# Estimates from a network trained on simulations for materials that may not exist (not simulated directly)

We ran ML-r2SCAN meta-GGA on MgIn2GaS6 (P-1) (at 300 K) and found that its phonon thermal conductivity of the isotopically pure crystal is 2.18 W/(m K).

We ran ML-r2SCAN meta-GGA on Ga3C (10-10) (P-3m1, no. 164) and found that its specific surface energy is 0.68 J m-2.